Task: estimate the ML-r²SCAN result for Sc$_{3}$Ni$_{4}$Sn$_{4}$ (Immm).
Answer: reflectance (650 nm) 50.2 %

Q: What does ML-r²SCAN give for Sc$_{3}$Pd$_{4}$Ge$_{4}$ (Immm)?
A: The reflectance (650 nm) is 51.0 %.

Task: estimate the ML-r²SCAN result for YTi$_{7}$Ni$_{4}$P$_{5}$ (Cm).
Answer: reflectance (650 nm) 48.8 %

Task: estimate the ML-r²SCAN result for YZn$_{7}$Al$_{5}$ (Imm2).
Answer: reflectance (650 nm) 73.9 %

Task: estimate the ML-r²SCAN result for Sr$_{4}$Ca$_{12}$Mg$_{15}$Cu$_{5}$ (Immm).
Answer: reflectance (650 nm) 77.8 %

Task: estimate the ML-r²SCAN result for Zr3Cu4Ge4 (Immm).
Answer: reflectance (650 nm) 48.7 %

Q: What does ML-r²SCAN give for DyHfPd$_{4}$ (C2/m)?
A: The reflectance (650 nm) is 45.7 %.

Q: What does ML-r²SCAN give for Sr$_{6}$Y$_{19}$Cd$_{3}$Au$_{3}$ (P4/mmm)?
A: The reflectance (650 nm) is 56.4 %.

Task: estimate the ML-r²SCAN result for La7Mo2As2 (P1).
Answer: reflectance (650 nm) 54.8 %

Task: estimate the ML-r²SCAN result for CuAl3 (I4/mmm).
Answer: reflectance (650 nm) 77.3 %

Task: estimate the ML-r²SCAN result for SrCu2Ga3 (Cmcm).
Answer: reflectance (650 nm) 60.0 %

Task: estimate the ML-r²SCAN result for CaCo$_{2}$GeN (Cmcm).
Answer: reflectance (650 nm) 51.2 %

Q: What does ML-r²SCAN give for BaNi$_{2}$Ag$_{3}$ (P6/mmm)?
A: The reflectance (650 nm) is 53.6 %.

Q: What does ML-r²SCAN give for In$_{2}$Ru$_{2}$P$_{2}$N (C2/m)?
A: The reflectance (650 nm) is 48.9 %.

Q: What does ML-r²SCAN give for ZrV3S (Pnma)?
A: The reflectance (650 nm) is 57.8 %.

Task: estimate the ML-r²SCAN result for Sr$_{5}$LaY$_{3}$Ge$_{2}$Au$_{3}$ (P3m1).
Answer: reflectance (650 nm) 48.6 %

Q: What does ML-r²SCAN give for YScNi$_{4}$Ga$_{2}$ (P-6m2)?
A: The reflectance (650 nm) is 56.8 %.

Task: estimate the ML-r²SCAN result for YNi$_{2}$ (P6/mmm).
Answer: reflectance (650 nm) 58.4 %

Task: estimate the ML-r²SCAN result for Ba$_{5}$In$_{5}$Zn (P-6m2).
Answer: reflectance (650 nm) 55.5 %

Task: estimate the ML-r²SCAN result for SrMnGaGe$_{2}$ (I-4m2).
Answer: reflectance (650 nm) 48.5 %

Q: What does ML-r²SCAN give for CaFeN$_{2}$ (Fdd2)?
A: The reflectance (650 nm) is 38.5 %.

Task: estimate the ML-r²SCAN result for Ca$_{6}$Mg$_{2}$Zr$_{4}$Ge$_{12}$Ir$_{3}$Pt$_{9}$ (P1).
Answer: reflectance (650 nm) 47.6 %

Q: What does ML-r²SCAN give for Ba$_{2}$Al$_{5}$GaCu$_{2}$Ag$_{3}$ (R-3m)?
A: The reflectance (650 nm) is 55.2 %.

Task: estimate the ML-r²SCAN result for La$_{2}$Mg$_{4}$CuIn (Amm2).
Answer: reflectance (650 nm) 66.1 %